Output of a DFT surrogate for possibly hypothetical materials (not first-principles results).

SrPd₂SnS₄ (I4̄2m)
functional: ML-r2SCAN
plasma frequency ωp: 1.86 eV

In₂NSnSe₆ (C2/c)
functional: ML-r2SCAN+rVV10
plasma frequency ωp: 1.15 eV

La₂MnInS₅ (Cmc2₁)
functional: ML-r2SCAN
plasma frequency ωp: 1.23 eV

Mn₄Nb₈Ge₃Si (R3̄m)
functional: ML-r2SCAN
plasma frequency ωp: 2.26 eV